Machine-learning estimates, not calculations

| crystal | symmetry | case | functional | result |
|---|---|---|---|---|
| polar orthorhombic HfO2 | Pca21 | W–Si complex (WHf–SiHf) | ML-estimated HSE06 | pairing energy (energy released on pairing) for neutral defects 0.14 eV |
| 3C-SiC | - | Cu–Te complex (Cu_i–Te_C) | surrogate HSE06 | pairing energy (energy released on pairing) for p-type limit, EF = Ev -0.75 eV |